Estimates from a network trained on simulations for materials that may not exist (not first-principles results).

[ML-r2SCAN+rVV10 with HSE06 band edges] F-43m CdSe(100) on R-3m NiBr2(0001): valence-band offset (CdSe minus NiBr₂) = 1.62 eV